* Sr2NbO4 (Pbam): ML-r²SCAN (remark: without LO-TO splitting) highest Γ-point phonon frequency 652 cm-1
* orthorhombic Sn<sub>2</sub>MnSbTi<sub>5</sub> (Ima2): ML-r2SCAN+U (remark: without LO-TO splitting) highest Γ-point phonon frequency 308 cm-1
* CrPO4 (C2/m): ML-r2SCAN+U (remark: without LO-TO splitting) highest Γ-point phonon frequency 1177 cm-1
* trigonal AlF<sub>3</sub> (aluminum fluoride) (P-3c1): ML-r²SCAN (remark: without LO-TO splitting) highest Γ-point phonon frequency 699 cm-1
* triclinic Na<sub>3</sub>LiTeO<sub>5</sub> (P-1): ML-r²SCAN (remark: without LO-TO splitting) highest Γ-point phonon frequency 708 cm-1
* LiGaAs2 (Pca21): ML-r2SCANh (remark: without LO-TO splitting) highest Γ-point phonon frequency 328 cm-1
* triclinic Cr<sub>13</sub>Fe<sub>3</sub>Ge<sub>3</sub>O<sub>34</sub> (P1): ML-r2SCAN+U (remark: without LO-TO splitting) highest Γ-point phonon frequency 771 cm-1
* tetragonal Na<sub>5</sub>AuF<sub>8</sub> (I-4): ML-r²SCAN (remark: without LO-TO splitting) highest Γ-point phonon frequency 497 cm-1
* trigonal K<sub>2</sub>LiNiCl<sub>6</sub> (P-3m1): ML-r2SCAN+U+rVV10 (remark: without LO-TO splitting) highest Γ-point phonon frequency 362 cm-1
* SnSi2As3 (P63/m): ML-r²SCAN (remark: without LO-TO splitting) highest Γ-point phonon frequency 492 cm-1
* orthorhombic Sc<sub>4</sub>BaSe<sub>7</sub> (Pmn2<sub>1</sub>): ML-r2SCAN+rVV10 (remark: without LO-TO splitting) highest Γ-point phonon frequency 313 cm-1
* KRbSrO2 (C2/c): ML-r²SCAN (remark: without LO-TO splitting) highest Γ-point phonon frequency 417 cm-1
* monoclinic RaTi<sub>6</sub>B<sub>6</sub>O<sub>14</sub> (P2<sub>1</sub>/c): ML-r2SCANh (remark: without LO-TO splitting) highest Γ-point phonon frequency 1297 cm-1
* Na2HgSnS4 (I-42m): ML-HSEsol (remark: without LO-TO splitting) highest Γ-point phonon frequency 354 cm-1
* tetragonal Ba<sub>2</sub>MgO<sub>4</sub> (I4/mmm): ML-r²SCAN (remark: without LO-TO splitting) highest Γ-point phonon frequency 555 cm-1
* orthorhombic Sn<sub>3</sub>O<sub>2</sub>F<sub>5</sub> (Immm): ML-r2SCAN+U (remark: without LO-TO splitting) highest Γ-point phonon frequency 659 cm-1
* monoclinic TlCoO<sub>3</sub> (Cc): ML-r²SCAN (remark: without LO-TO splitting) highest Γ-point phonon frequency 661 cm-1
* Sr2Ga2O5 (Pbca): ML-r²SCAN (remark: without LO-TO splitting) highest Γ-point phonon frequency 755 cm-1
* orthorhombic NaSnAsO<sub>4</sub> (Pnma): ML-r²SCAN (remark: without LO-TO splitting) highest Γ-point phonon frequency 878 cm-1
* orthorhombic Ca<sub>3</sub>Ga<sub>2</sub>As<sub>4</sub> (Pnnm): ML-r²SCAN (remark: without LO-TO splitting) highest Γ-point phonon frequency 274 cm-1
* monoclinic Cu<sub>3</sub>TiO<sub>4</sub> (P2<sub>1</sub>/c): ML-r2SCAN+U (remark: without LO-TO splitting) highest Γ-point phonon frequency 739 cm-1
* monoclinic ordered ZnSn<sub>0.5</sub>Ge<sub>0.5</sub>H<sub>2</sub> (Pc): ML-r2SCANh (remark: without LO-TO splitting) highest Γ-point phonon frequency 1841 cm-1
* Hg3(PO4)F3 (P-1): ML-r²SCAN (remark: without LO-TO splitting) highest Γ-point phonon frequency 1041 cm-1
* monoclinic BaSrCuO<sub>3</sub> (C2): ML-r²SCAN (remark: without LO-TO splitting) highest Γ-point phonon frequency 520 cm-1